Calculated results with some random noise added

| Crystal | Space group | System | Method | Remark | Result |
|---|---|---|---|---|---|
| quartz (SiO2) | No. 154 | copper-gallium pair (Cu(i)–Ga(Si)) | approximate DFT-HSE06 | - | pair binding energy (Ga(Si)^{0} + Cu(i)^{+} -> (Ga(Si)–Cu(i))^{+}, isolated defects minus complex) 3.06 eV |
| alpha-Al2O3 | - | zirconium-magnesium pair (Zr(Al)–Mg(Al)) | approximate DFT-HSE06 | - | pair binding energy (Fermi level at the conduction band minimum, isolated defects minus complex) -0.55 eV |
| 4H-SiC | - | titanium-gallium pair (Ti(Si)–Ga(Si)) | approximate DFT-HSE06 | - | pair binding energy (Ga(Si)^{0} + Ti(Si)^{0} -> (Ga(Si)–Ti(Si))^{0}, isolated defects minus complex) 0.16 eV |
| monoclinic hafnium zirconium oxide HfZrO4 | No. 7 | titanium-carbon pair (Ti(Hf)–C(O)), alloy in an ordered configuration | approximate DFT-HSE06 | some electrons of C_O–Ti_Hf(-3) may be the host's own | trap level E_t − E_v (2-/3-) 4.57 eV |
| wurtzite GaN | P63mc | Mn on Ga's site next to interstitial H | approximate DFT-HSE06 | - | pair binding energy (Mn(Ga)^{+} + H(i)^{+} -> (Mn(Ga)–H(i))^{2+}, isolated defects minus complex) 0.12 eV |
| cassiterite (SnO2) | - | gallium at the tin position (Ga(Sn)) | approximate DFT-HSE06 | - | trap level E_t − E_v (0/-) 0.35 eV |
| HfO2 | Pca21 | C on O's site next to interstitial H | approximate DFT-HSE06 | C_O–H_i(+5) may not be converged | trap level E_t − E_v (5+/3+) 2.47 eV |
| zinc-blende GaSb | - | migration of the Be(Ga)–Va(Ga) pair, charge state -4 | approximate DFT-HSE06 | The guest and the vacancy have formal charges of one sign, so they may repel, and be kept together only by the definition | E_m (3D) 2.45 eV |
| baddeleyite (ZrO2) | - | hafnium-fluorine pair (Hf(Zr)–F(O)) | approximate DFT-HSE06 | - | pair binding energy (F(O)^{0} + Hf(Zr)^{0} -> (F(O)–Hf(Zr))^{0}, isolated defects minus complex) 0.36 eV |
| ZrSiO4 | I41/amd | P on Si's site next to a vacancy of Si | approximate DFT-HSE06 | P_Si–v_Si can rearrange into a lower defect; some electrons of P_Si(-3) may be the host's own; v_Si can rearrange into a lower defect | pair binding energy (Fermi level at the host's own trapped electron's level, isolated defects minus complex) -0.88 eV |
| AlN | P63mc | Au migration by the interstitial mechanism, wurtzite, charge -1 | approximate DFT-HSE06 | - | barrier to migration along the (0 0 1) plane 0.72 eV |
| beta-Si3N4 | No. 176 | hydrogen-phosphorus pair (H(i)–P(Si)) | approximate DFT-HSE06 | - | pair binding energy (neutral defects, isolated defects minus complex) 3.44 eV |
| bixbyite In2O3 | - | nitrogen-gallium pair (N(O)–Ga(In)) | approximate DFT-HSE06 | - | pair binding energy (Ga(In)^{0} + N(O)^{0} -> (Ga(In)–N(O))^{0}, isolated defects minus complex) 0.23 eV |
| diamond-cubic Ge | - | oxygen-fluorine pair (O(i)–F(i)) | approximate DFT-HSE06 | - | trap level E_t − E_v (+/-) 0.31 eV |
| zircon-type HfSiO4 | - | vacancy-silicon pair (Va(O)–Si(Hf)) | approximate DFT-HSE06 | - | pair binding energy (Si(Hf)^{-} + Va(O)^{0} -> (Si(Hf)–Va(O))^{-}, isolated defects minus complex) 1.18 eV |
| MgO | Fm-3m | Sc on Mg's site | approximate DFT-HSE06 | - | trap level E_t − E_v (+/0) 5.78 eV |
| tetragonal SrTiO3 | - | vacancy-aluminum pair (Va(O)–Al(Ti)) | approximate DFT-HSE06 | sensitive to the host's soft mode; the perfect host can distort, which the reference lacks | pair binding energy (neutral defects, isolated defects minus complex) 3.16 eV |